Values estimated by a neural network for known or invented materials (not first-principles results).

formula	space group	system	theory	remark	result
monoclinic yttrium aluminum germanide Y₂Al₃Ge₂	C2/m	-	ML-GGA-PBEsol	-	shear modulus 61 GPa
orthorhombic titanium nitride Ti₂N	Fmmm	neutral vacancy on the nitrogen sublattice, N-rich growth conditions	ML-r²SCAN	-	E_form 4.36 eV
K14Na2LiAg7P8	P-1	at 300 K	ML-r²SCAN	-	kL (no isotope scattering) 0.72 W/(m K)
monoclinic strontium nickel titanium oxide Sr₁₈NiTi₈O₃₆	C2/m	-	ML-r²SCAN	without LO-TO splitting	ω_max(Γ) 794 cm^-1
MnTe	Fm-3m	-	ML-HSE	-	total (electronic + ionic) dielectric constant 29.1
monoclinic lanthanum iron silicide La₃FeSi₃	C2/m	-	ML-r²SCAN	-	electron-phonon resistivity at 300 K 200 μΩ cm
tetragonal Sc₂TiZn intermetallic	P4/mmm	(110) surface	ML-r²SCAN	-	electron work function 3.62 eV
ScAu on SiGe(110)	-	-	ML-r²SCAN	-	γ_int 0.27 J m⁻²
monoclinic Sc₁₀Mg₅Ba₂Si₃Se₂₀	C2/m	migration of the scandium vacancy, ion charge: 1, path: the easiest	ML-r2SCAN on a learned potential's paths	-	barrier height for migration 1.66 eV
a-(In₂O₃)₀.₈₁₅(SnO₂)₀.₁₄₈(Al₂O₃)₀.₀₃₇	-	-	ML-r2SCAN+rVV10	a learned potential made the glass	density ρ 6.76 g/cm³
CuPd3O4	Pnnm	-	ML-r2SCAN+U	-	shear modulus 40.1 GPa
triclinic rubidium niobium oxide RbNb₃O₈	P1	-	ML-r²SCAN	without LO-TO splitting	ω_max(Γ) 940 cm^-1